Calculated results with some random noise added

α-Al2O3, substitutional Ge on the Al sublattice next to substitutional Y on the Al sublattice
functional: approximate HSE06
ε(+1/-1) − E_V: 5.21 eV

monoclinic HfO2 [P21/c], O atom at an interstitial site
functional: approximate HSE06
transition level above valence band (0/-2): 2.63 eV